ML-r2SCAN+U predicts that VMg2RbF8 (space group Cmmm) has a hole mass of 35 m_e.

ML-r2SCAN with HSE06's shift gives amorphous Ge22As26Te52 (remark: a learned potential made the glass; this method failed a lab check) an estimated Tauc gap of 0.65 eV.

ML-r2SCAN with HSE06 band edges predicts that lanthanum incorporated on the barium sublattice (LaBa) in Y2Ba3O6 (space group I4/mmm) (in the growth that favours it most) (remark: further charges may be stable) has a formation energy with Fermi level in mid gap of -1.56 eV.

ML-DFT-r2SCAN predicts that AgLaCaSe3 (space group Pnma) (at 300 K) has an isotopically pure lattice thermal conductivity of 1.04 W/(m K).

ML-DFT-r2SCAN gives Y2C on BeTe(001) an interface energy of -0.86 J/m².

ML-DD-RSH-CAM predicts that an interstitial cobalt atom (Co_i) in tin(IV) fluoride (SnF4) (space group I4/mmm) (remark: further charges may be stable) has a transition level above valence band (+1/0) of 7.22 eV.

ML-HSE06 with spin–orbit coupling gives In0.1875Al0.8125N/In0.125Al0.75Ga0.125N, coherently strained to (0001)-oriented In0.1875Al0.8125N (remark: this method failed a lab check) a hole barrier from the first layer into the second of 0.04 eV.

ML-r2SCAN+rVV10 gives a SbH3SO4F6(112) slab (space group P-1) an ionization potential of 9.48 eV.

ML-DFT-r2SCAN predicts that GaSr2SbO6 (space group P21/c) has an electronic permittivity of 3.98.

an ML model of the study of a defect (r2SCAN+rVV10, against HSE06's band edges) gives an interstitial bromine atom (Br_i) in Ag2GeTe2S (space group Cmc21) (remark: further charges may be stable) a defect's formation energy in mid-gap, under the growth that favours it of 1.48 eV.

ML-SCAN gives ZrVNbON4 (space group Cmc21) an energy of formation of -1.55 eV per atom.

ML-r2SCAN+rVV10 with HSE06 band edges predicts that Sb(0001) deposited on CaWO4(112) (scheelite type) has an electron barrier of 1.41 eV.